Estimates from a network trained on simulations for possibly hypothetical materials:

In4AuZn (P4/mmm) by ML-DFT-r2SCAN (remark: probably metallic, and in good metals electrons carry most of the heat) => minimum phonon thermal conductivity 0.42 W m-1 K-1
AuSc6 (I4/mmm) by ML-DFT-r2SCAN => resistivity scaling figure of merit ρλ for the best axis 19 ×10⁻¹⁶ Ω m²
KNiF3 (P63/mmc) by ML-r²SCAN+U => phonon free energy Fph(298 K) 3 meV/atom
Mg3Zr4Cu3GeAu (P4/nmm) by ML-DFT-r2SCAN => 550 nm reflectance 55 %
Cu3Ge2Sb5 (P1) by ML-r²SCAN+rVV10 => vm 2.3 km s⁻¹
LiNbO3 (P4/mbm) by ML-DFT-r2SCAN => splitting of the top two valence bands 0.00 eV
RbBe5Cl11 (C2/m) by ML-r²SCAN+rVV10 => zero-point energy correction 52 meV/atom
ZrNi5P (P4/mmm) by ML-DFT-r2SCAN => elastic constant C12 159 GPa